Sc<sub>2</sub>Cu<sub>2</sub>TeS<sub>3</sub> (space group C2), Al-on-Sc substitution, growth conditions most conducive to defect formation; ML-r²SCAN with HSE06 band edges (remark: further charges may be stable); charge-state -1 formation energy (E<sub>F</sub> at the VB maximum): 2.36 eV
GaMgBO<sub>4</sub> (space group Cmcm); ML-r²SCAN+U; predicted band gap volume deformation potential: -5.88 eV
Nb<sub>2</sub>AlO<sub>6</sub> (space group P4<sub>2</sub>/mnm); ML-r2SCAN; phonon cutoff frequency: 833 cm-1
Mo<sub>3</sub>Nb<sub>3</sub>Ge<sub>2</sub> (space group R32); ML-r2SCAN; hydrostatic bulk modulus: 220 GPa
HgCuGa<sub>3</sub>S<sub>4</sub> (space group C2/m); ML-r²SCAN+rVV10 and r²SCAN; average LO phonon energy: 27.2 meV
PdAg2Au6 (space group C2/m); ML-r2SCAN; magnetic moment: 0.000 μB per atom
TaHoRa<sub>2</sub>O<sub>6</sub> (space group I4/m); ML-r2SCAN; vibrational Helmholtz free energy at 200 K: 30.9 meV/atom
PbLaSe<sub>2</sub> (space group Amm2); ML-r²SCAN+rVV10; effective hole mass along the crystallographic c axis: 1.11 mₑ